Predictions of a model fitted to DFT for real and hypothetical materials (not calculations)

Within ML-r2SCAN+rVV10, InSbSe [P-3m1, trigonal] (temperature: 300 K) is found to have a volumetric heat capacity at constant volume of 1.25 MJ/(m³ K).
Na2H2P2O7 [Fddd, orthorhombic] (temperature: 300 K) was studied in ML-r2SCAN, where its volumetric heat capacity at constant volume equals 2.19 MJ/(m³ K).
AgLiCdGeSe4 [I-4, tetragonal] (temperature: 300 K) was studied in ML-r2SCAN+rVV10, where its volumetric heat capacity at constant volume equals 1.54 MJ/(m³ K).
Within ML-r2SCAN+U, GdCo2BP2O10 [P21/m] (at 300 K) is found to have a volumetric heat capacity at constant volume of 2.47 MJ/(m³ K).
Ti3Zn4B2Pt2O13 [Cmmm] (at 300 K) was studied in ML-r2SCAN, where its volumetric heat capacity at constant volume equals 2.73 MJ/(m³ K).
Within ML-r2SCAN, Mn4B6O12S [I-43m, cubic] (temperature: 300 K) is found to have a volumetric heat capacity at constant volume of 2.35 MJ/(m³ K).
Within ML-r2SCAN, AgCu3Pd2O6 [Pmna, orthorhombic] (temperature: 300 K) is found to have a volumetric heat capacity at constant volume of 2.76 MJ/(m³ K).
Within ML-r2SCAN, CaBiP2 [P-1, triclinic] (temperature: 300 K) is found to have a volumetric heat capacity at constant volume of 1.54 MJ/(m³ K).
Tm2GeBr2 [P-3, trigonal] (temperature: 300 K) was studied in ML-r2SCAN+rVV10, where its volumetric heat capacity at constant volume equals 1.43 MJ/(m³ K).
Ra2SrCaTe4 [P21/m] (at 300 K) was studied in ML-r2SCAN+rVV10, where its volumetric heat capacity at constant volume equals 1.01 MJ/(m³ K).
Within ML-r2SCAN+rVV10, Ba6OS5 [C2/m, monoclinic] (temperature: 300 K) is found to have a volumetric heat capacity at constant volume of 1.29 MJ/(m³ K).
Within ML-r2SCAN+rVV10, GaGd2As3 [Cc, monoclinic] (temperature: 300 K) is found to have a volumetric heat capacity at constant volume of 1.67 MJ/(m³ K).